These calculated values have been blurred a little, so none is exact.

The table lists the approximate r2SCAN meta-GGA 3D migration energy Em (upper bound) for Ag(i) diffusion in GeO2 (P4_2/mnm, rutile, +1 charge state) as about 1.5 eV.
Entry for Mn migration by the interstitial mechanism in SnO2 (P42/mnm, rutile, charge +3, unpaired electrons: 4): approximate r2SCAN meta-GGA 3D migration energy Em (upper bound) = about 2.03 eV.
The table lists the approximate r2SCAN meta-GGA 3D migration energy Em (upper bound) for Mn(i) diffusion in HfO2 (Pca2_1, polar orthorhombic, +3 charge state, unpaired electrons: 4) (remark: r2SCAN's barrier changed by +0.44 eV from the smaller supercell to the larger, so it may not be converged in the cell's size) as about 3.2 eV.
Within the approximate r2SCAN meta-GGA approximation, the 3D migration energy Em (upper bound) for the strontium–vacancy pair moving on the hafnium sublattice in HfO2 (P2_1/c, monoclinic, -6 charge state) (remark: The guest and the vacancy have formal charges of one sign, so they may repel, and be kept together only by the definition) takes the value 4.4 eV.
Turning to Be(i) diffusion in WSe2 (P6_3/mmc, bulk 2H, +2 charge state), the approximate r2SCAN meta-GGA 3D migration energy Em (upper bound) amounts to about 2.75 eV.
The approximate r2SCAN meta-GGA functional places the 3D migration energy Em (upper bound) for Cr migration by the interstitial mechanism in HfO2 (Pca21, polar orthorhombic, charge +3, unpaired electrons: 3) at 3.76 eV.
According to approximate r2SCAN meta-GGA, the 3D migration energy Em (upper bound) for Cl migration by the interstitial mechanism in GeO2 (P3121, α-quartz, charge -1) equals about 0.55 eV.
Next is the yttrium–vacancy pair moving on the hafnium sublattice in HfO2 (P2_1/c, monoclinic, -5 charge state) (remark: The guest and the vacancy have formal charges of one sign, so they may repel, and be kept together only by the definition), where approximate r2SCAN meta-GGA puts the 3D migration energy Em (upper bound) at 3.96 eV.
For Ti migration by the interstitial mechanism in HfO2 (Pca21, polar orthorhombic, charge +4), the upper bound on the migration barrier in the (0 1 0) plane expected from approximate r2SCAN meta-GGA is about 3.2 eV.
